* I-4 Ni3P(100) on F-43m AlP(110): ML-r²SCAN+rVV10 (remark: this method failed a lab check) W_sep 2.04 J/m^2
* Pm-3m TbZn(110) on F-43m SiGe(110): ML-r²SCAN+rVV10 (remark: this method failed a lab check) W_sep 2.74 J/m^2